Estimates, from a fitted model

# ML-estimated band gap energy [eV]; ML-estimated formation enthalpy [eV per atom]
CuIr2I5: 1.14 -0.25
Rb2Tl4Se3 (No. 12): 1.27 -0.66
Ag2.85Cs0.15AsO3: 2.44 -0.76
CaNd0.3Ce0.7Mn2O6.04: 1.36 -2.8
H2In2GeO6: 4.00 -1.7
SrEu2ZnO5: 3.16 -3.0
Ba2As0.8Bi1.2Se5: 1.09 -1.2
Cs2MgAgCl5: 5.09 -2.0